Estimates for ideal, clean interfaces

We ran surrogate r2SCAN+rVV10 on C15 NdPt2(111) on a tetragonal TiH2(101) substrate and found that its work of separation is 2.5 J/m².
When cubic LaPt2(111) on a cubic ZnS(110) substrate is calculated with surrogate r2SCAN+rVV10 (remark: this method failed a lab check: work of separation), the work of separation is 1.6 J/m².
We ran surrogate r2SCAN+rVV10 on cubic ScPt3(100) on a monoclinic Ni3Sn4(100) substrate and found that its work of separation is 3.4 J/m².
When monoclinic Co2Al9(101) on a trigonal HfSe2(0001) substrate is calculated with surrogate r2SCAN+rVV10 (remark: this method failed a lab check: work of separation), the work of separation is 1 J/m².
We ran surrogate r2SCAN+rVV10 on antiperovskite Ti3AlN(110) on a cubic CsAu(100) substrate (remark: this method failed a lab check: work of separation) and found that its work of separation is 1.6 J/m².
When Im-3m Na(110) on P63/mmc K3Bi(10-10) is calculated with surrogate r2SCAN+rVV10 (remark: this method failed a lab check: work of separation), the work of separation is 0.2 J/m².
We ran surrogate r2SCAN+rVV10 on cubic ThN(100) on an α-NdB3O6(10-1) substrate (remark: this method failed a lab check: work of separation) and found that its work of separation is 1.6 J/m².
We ran surrogate r2SCAN+rVV10 on matlockite-type PbBrF(001) on a rock-salt TbN(100) substrate and found that its work of separation is 0.4 J/m².
We ran surrogate r2SCAN+rVV10 on cubic BaO(100) on a cubic IrP3(100) substrate and found that its work of separation is 1.2 J/m².
When tetragonal W5Si3(110) on a B20 PdGa(110) substrate is calculated with surrogate r2SCAN+rVV10, the work of separation is 3.6 J/m².
When P63/mmc NiSb(10-10) on Fm-3m NiSi2(111) is calculated with surrogate r2SCAN+rVV10, the work of separation is 1.2 J/m².
When rhombohedral As(0001) on a cubic ZrO2(111) substrate is calculated with surrogate r2SCAN+rVV10 (remark: this method failed a lab check: work of separation), the work of separation is 0.5 J/m².
When rock-salt ThSe(100) on an orthorhombic BaCu2Se2(100) substrate is calculated with surrogate r2SCAN+rVV10 (remark: this method failed a lab check: work of separation), the work of separation is 1.4 J/m².
When cubic TbHg(111) on an InSe(0001) [P63/mmc] substrate is calculated with surrogate r2SCAN+rVV10 (remark: this method failed a lab check: work of separation), the work of separation is 1.9 J/m².
We ran surrogate r2SCAN+rVV10 on hexagonal Sr(0001) on a hexagonal Ho(10-11) substrate and found that its work of separation is 1.4 J/m².
When Fd-3m YPt2(110) on Fm-3m Al(110) is calculated with surrogate r2SCAN+rVV10, the work of separation is 3.8 J/m².